Machine-learning estimates, not calculations

With ML-estimated r2SCAN+rVV10, we obtain for Pm3̄m ErMg(100) grown on C2/c MgGeO₃(110) (remark: this method failed a lab check: work of separation) an ideal work of separation (W_sep) of 2.23 J/m^2.
Calculations on Fm3̄m ZrN(100) grown on Fm3̄m Rb₂O(111) with ML-estimated r2SCAN+rVV10 (remark: this method failed a lab check: work of separation) yield an ideal work of separation (W_sep) of 0.37 J/m^2.
Calculations on Pm-3m TbHg(110) on Pm-3n Nb3Pt(110) with ML-estimated r2SCAN+rVV10 yield an ideal work of separation (W_sep) of 3.3 J/m^2.
With ML-estimated r2SCAN+rVV10, we obtain for Fddd TiGe₂(111) grown on Pm3̄n Mo₃Si(100) an ideal work of separation (W_sep) of 3.7 J/m^2.
Calculations on P3̄m1 TiTe₂(0001) grown on R3̄ CrI₃(0001) with ML-estimated r2SCAN+rVV10 (remark: this method failed a lab check: work of separation) yield an ideal work of separation (W_sep) of 0.22 J/m^2.
Calculations on Cmcm ScGe(111) on P-3m1 SiTe2(0001) with ML-estimated r2SCAN+rVV10 yield an ideal work of separation (W_sep) of 1.08 J/m^2.
Calculations on Cmcm La₃TaO₇(001) grown on Pnma GdGaO₃(001) with ML-estimated r2SCAN+rVV10 yield an ideal work of separation (W_sep) of 1.96 J/m^2.
Calculations on P6₃/mmc Ru(101̄0) grown on Pmn2₁ WTe₂(001) with ML-estimated r2SCAN+rVV10 yield an ideal work of separation (W_sep) of 1.82 J/m^2.
Calculations on the interface between Ce(001) and B-type pentoxide-structured Ta₂O₅(100) with ML-estimated r2SCAN+rVV10 (remark: this method failed a lab check: a work of adhesion's change between two substrates) yield a separation work of 1.86 J/m^2.
Calculations on I4̄ Ni₃P(110) grown on I4₁/amd Sn(110) with ML-estimated r2SCAN+rVV10 yield an ideal work of separation (W_sep) of 2.04 J/m^2.
With ML-estimated r2SCAN+rVV10, we obtain for I4/mmm WSi₂(101) grown on Fm3̄m GeTe(111) (remark: this method failed a lab check: work of separation) an ideal work of separation (W_sep) of 1.27 J/m^2.
Calculations on P6/mmm La₁₀Si₈O₃(101̄0) grown on P6₃/mmc Os(0001) with ML-estimated r2SCAN+rVV10 yield an ideal work of separation (W_sep) of 3.49 J/m^2.